Estimated by a model fitted to DFT

Calculations on MoN(10-10) on top of NdCd(100) with estimated r2SCAN+rVV10 yield a work of separation W_sep of 3.13 J m⁻².

With estimated r2SCAN+rVV10, we obtain for Sr2ZnN2(110) on top of ZnSnP2(101) a work of separation W_sep of 1.54 J m⁻².

Calculations on ThRh3(110) on top of PrMg(100) with estimated r2SCAN+rVV10 yield a work of separation W_sep of 4.12 J m⁻².

Calculations on AlAs(111)A on top of cubic CdS(111)A with estimated r2SCAN+rVV10 yield a work of separation W_sep of 1.18 J m⁻².

With estimated r2SCAN+rVV10, we obtain for YB2(10-10) on top of Sc5Si3(0001) a work of separation W_sep of 4.59 J m⁻².

With estimated r2SCAN+rVV10, we obtain for P4/nmm TaMoN(001) on P-3m1 CaO2H2(0001) (remark: this method failed a lab check: work of separation) a work of separation W_sep of 0.57 J m⁻².

Calculations on C2/m Gd3BiO3(100) on F-43m AlAs(110) with estimated r2SCAN+rVV10 yield a work of separation W_sep of 1.44 J m⁻².

With estimated r2SCAN+rVV10, we obtain for P63/mmc Sr(10-11) on Pnma Cr3C2(001) a work of separation W_sep of 1.87 J m⁻².

Calculations on P4/mbm Hf3Si2(110) on Pnnm Zr2Se(110) with estimated r2SCAN+rVV10 yield a work of separation W_sep of 3.78 J m⁻².

Calculations on YSi(001) on top of α-W(110) with estimated r2SCAN+rVV10 yield a work of separation W_sep of 3.08 J m⁻².

Calculations on SrMg(100) on top of MgGeP2(001) with estimated r2SCAN+rVV10 (remark: this method failed a lab check: work of separation) yield a work of separation W_sep of 2.57 J m⁻².

With estimated r2SCAN+rVV10, we obtain for the MgAl2O4(001) (spinel type)–Ba(110) interface (remark: this method failed a lab check: a work of adhesion's change between two substrates) a work of separation W_sep of 0.5 J m⁻².